# Neural-network predictions for possibly hypothetical materials (not calculations)

ML-r²SCAN with HSE06 band edges predicts that Mg on Ga's site in GaAs (F-43m) (in the growth that favours it most) (remark: further charges may be stable) has a defect formation energy with EF halfway between the VBM and CBM of 0.33 eV.
an ML model of the study of a defect (r²SCAN, against HSE06's band edges) gives copper at an interstitial site (Cu_i) in ordered AlSe0.5S0.5 (P3m1) (remark: further charges may be stable) a formation energy of the defect with the Fermi level at mid-gap, under growth conditions that favour it of 0.97 eV.
ML-r²SCAN with HSE06 band edges predicts that O vacancy in Li4UO5 (I4/m) (in the growth that favours it most) (remark: further charges may be stable) has a defect formation energy with EF halfway between the VBM and CBM of 0.56 eV.
ML-r²SCAN with HSE06 band edges predicts that interstitial P in ZnSnP2 (I-42d) (in the growth that favours it most) (remark: further charges may be stable) has a defect formation energy with EF halfway between the VBM and CBM of 2.97 eV.
ML-r²SCAN with HSE06 band edges gives a thallium-on-cadmium substitution (Tl_Cd) in Ba4CdO5 (I4/m) (at the allowed chemical potentials that minimize its formation energy) (remark: further charges may be stable) a defect formation energy with EF halfway between the VBM and CBM of -0.19 eV.
ML-r²SCAN+rVV10 with HSE06 band edges predicts that a sulfur-on-copper antisite (S_Cu) in AlInCu2P4S12 (P2_1/c) (at the allowed chemical potentials that minimize its formation energy) (remark: further charges may be stable) has a defect formation energy with EF halfway between the VBM and CBM of 1.52 eV.
an ML model of the study of a defect (r²SCAN+rVV10, against HSE06's band edges) predicts that sodium at an interstitial site (Na_i) in Nb2TeSe3I4 (Cm) (remark: further charges may be stable) has a formation energy of the defect with the Fermi level at mid-gap, under growth conditions that favour it of 1.16 eV.
ML-r²SCAN with HSE06 band edges predicts that a strontium vacancy defect (Vac_Sr) in Sr3Mg2Si2N6 (C2/c) (at the allowed chemical potentials that minimize its formation energy) (remark: further charges may be stable) has a defect formation energy with EF halfway between the VBM and CBM of 2.09 eV.
ML-r²SCAN with HSE06 band edges gives hydrogen at an interstitial site (H_i) in AgZnAlF6 (P-31c) (at the allowed chemical potentials that minimize its formation energy) (remark: further charges may be stable) a defect formation energy with EF halfway between the VBM and CBM of 2.05 eV.
ML-r²SCAN with HSE06 band edges gives a nitrogen-on-oxygen substitution (N_O) in ZnTiO3 (R-3) (at the allowed chemical potentials that minimize its formation energy) (remark: further charges may be stable) a defect formation energy with EF halfway between the VBM and CBM of 2.14 eV.
ML-r²SCAN+rVV10 with HSE06 band edges predicts that a lanthanum vacancy defect (Vac_La) in La3CuCaSe7 (P6_3) (at the allowed chemical potentials that minimize its formation energy) (remark: further charges may be stable) has a defect formation energy with EF halfway between the VBM and CBM of 1.91 eV.
an ML model of the study of a defect (r²SCAN+rVV10, against HSE06's band edges) gives hydrogen at an interstitial site (H_i) in ordered Sb2Se2.625S0.375 (P-1) (remark: further charges may be stable) a formation energy of the defect with the Fermi level at mid-gap, under growth conditions that favour it of 0.98 eV.
ML-r²SCAN+rVV10 with HSE06 band edges predicts that an antimony-on-aluminum substitution (Sb_Al) in AgCuAl2Te4 (I-4) (at the allowed chemical potentials that minimize its formation energy) (remark: further charges may be stable) has a defect formation energy with EF halfway between the VBM and CBM of 1.11 eV.
an ML model of the study of a defect (r²SCAN+rVV10, against HSE06's band edges, with one trapped carrier's self-interaction removed) gives a lithium-on-cadmium substitution (Li_Cd) in ordered CdSe0.25S0.75 (Pmn2_1) (remark: further charges may be stable) a formation energy of the defect with the Fermi level at mid-gap, under growth conditions that favour it of 0.45 eV.
ML-r²SCAN with HSE06 band edges gives Fe on Zn's site in Cu2ZnSiSe2S2 (C2) (in the growth that favours it most) (remark: further charges may be stable) a defect formation energy with EF halfway between the VBM and CBM of 0.17 eV.
ML-r²SCAN with HSE06 band edges predicts that a magnesium-on-sodium substitution (Mg_Na) in Na7LiC4N8 (I-4) (at the allowed chemical potentials that minimize its formation energy) (remark: further charges may be stable) has a defect formation energy with EF halfway between the VBM and CBM of 0.34 eV.
ML-r²SCAN with HSE06 band edges predicts that interstitial Zn in Zn3(VO4)2 (P21/c) (in the growth that favours it most) (remark: further charges may be stable) has a defect formation energy with EF halfway between the VBM and CBM of 0.52 eV.
an ML model of the study of a defect (r²SCAN, against HSE06's band edges) predicts that interstitial K in TaGeN3 (Pm) (remark: further charges may be stable) has a formation energy of the defect with the Fermi level at mid-gap, under growth conditions that favour it of 4.59 eV.
ML-r²SCAN with HSE06 band edges gives a germanium-on-sulfur substitution (Ge_S) in MgIn2S4 (Fd-3m) (at the allowed chemical potentials that minimize its formation energy) (remark: further charges may be stable) a defect formation energy with EF halfway between the VBM and CBM of 2.44 eV.
ML-r²SCAN with HSE06 band edges predicts that Cr on Cu's site in Cu2MgSnSe4 (I-4) (in the growth that favours it most) (remark: further charges may be stable) has a defect formation energy with EF halfway between the VBM and CBM of 1.31 eV.
ML-r²SCAN+rVV10 with HSE06 band edges gives a thulium-on-magnesium substitution (Tm_Mg) in ordered Mg0.5Zn0.5Se (I-42d) (at the allowed chemical potentials that minimize its formation energy) (remark: further charges may be stable) a defect formation energy with EF halfway between the VBM and CBM of 0.70 eV.
an ML model of the study of a defect (r²SCAN+rVV10, against HSE06's band edges) predicts that platinum at an interstitial site (Pt_i) in MgHg2Te3 (Cc) (remark: further charges may be stable) has a formation energy of the defect with the Fermi level at mid-gap, under growth conditions that favour it of 1.87 eV.
an ML model of the study of a defect (r²SCAN, against HSE06's band edges) gives hydrogen at an interstitial site (H_i) in MgSc2O4 (Fd-3m) (remark: further charges may be stable) a formation energy of the defect with the Fermi level at mid-gap, under growth conditions that favour it of 1.13 eV.
ML-r²SCAN with HSE06 band edges gives Pb on Y's site in Y10Mo3O24 (C2) (in the growth that favours it most) (remark: further charges may be stable) a defect formation energy with EF halfway between the VBM and CBM of 0.93 eV.
an ML model of the study of a defect (r²SCAN, against HSE06's band edges) gives interstitial Cl in In4GeS4 (Pa-3) (remark: further charges may be stable) a formation energy of the defect with the Fermi level at mid-gap, under growth conditions that favour it of 1.30 eV.
an ML model of the study of a defect (r²SCAN, against HSE06's band edges) predicts that silver at an interstitial site (Ag_i) in CaMnOS (Cmc2_1) (remark: further charges may be stable) has a formation energy of the defect with the Fermi level at mid-gap, under growth conditions that favour it of 1.85 eV.
an ML model of the study of a defect (r²SCAN, against HSE06's band edges) gives a fluorine-on-nitrogen substitution (F_N) in MoN2 (P-6m2) (remark: further charges may be stable) a formation energy of the defect with the Fermi level at mid-gap, under growth conditions that favour it of 3.82 eV.
ML-r²SCAN+rVV10 with HSE06 band edges predicts that interstitial H in Mg2BeSe3 (Cc) (in the growth that favours it most) (remark: further charges may be stable) has a defect formation energy with EF halfway between the VBM and CBM of 1.86 eV.
an ML model of the study of a defect (r²SCAN, against HSE06's band edges, with one trapped carrier's self-interaction removed) gives hydrogen at an interstitial site (H_i) in ordered Sc0.25Al0.75N (Cm) (remark: further charges may be stable) a formation energy of the defect with the Fermi level at mid-gap, under growth conditions that favour it of 1.39 eV.
ML-r²SCAN+rVV10 with HSE06 band edges predicts that a fluorine-on-sulfur substitution (F_S) in Hf2TiS6 (C2/m) (at the allowed chemical potentials that minimize its formation energy) (remark: further charges may be stable) has a defect formation energy with EF halfway between the VBM and CBM of 0.18 eV.
ML-r²SCAN with HSE06 band edges gives Zr vacancy in MgZrO3 (Pnma) (in the growth that favours it most) (remark: further charges may be stable) a defect formation energy with EF halfway between the VBM and CBM of 2.25 eV.
ML-r²SCAN with HSE06 band edges gives a magnesium-on-lutetium substitution (Mg_Lu) in LuTaO4 (C2/c) (at the allowed chemical potentials that minimize its formation energy) (remark: further charges may be stable) a defect formation energy with EF halfway between the VBM and CBM of 0.37 eV.